Surrogate-model predictions

{"compound": "orthorhombic Si2N2O", "system": "Hf on Si's site next to interstitial Ni", "method": "estimated HSE06", "binding energy in the neutral charge state [eV]": 0.5}
{"compound": "β-Ga2O3", "system": "1NN complex of Mo substituting for Ga with the Fe_Ga substitutional defect", "method": "estimated HSE06", "defect-pair binding energy for Fe_Ga(0) + Mo_Ga(+1) → Fe_Ga–Mo_Ga(+1) [eV]": 0.01}
{"compound": "bulk 2H-MoS2", "system": "N at a site normally held by S immediately neighbouring Si on the S sublattice", "method": "ML-predicted HSE06", "binding energy, neutral complex from neutral partners [eV]": 0.77}
{"compound": "monoclinic HfO2", "system": "substitutional niobium on the hafnium sublattice next to a lithium atom at an interstitial site", "method": "estimated HSE06", "binding energy associated with Nb_Hf(-1) + Li_i(+1) → Nb_Hf–Li_i(0) [eV]": 0.54}